- PbZr0.25Ti0.75O3/Sr0.5Ca0.5Zr0.25Sn0.75O3 on SrTiO3(001): an ML model of a dielectric-dependent hybrid+SOC (remark: this method failed a lab check) Ec(Sr0.5Ca0.5Zr0.25Sn0.75O3) - Ec(PbZr0.25Ti0.75O3) 1.63 eV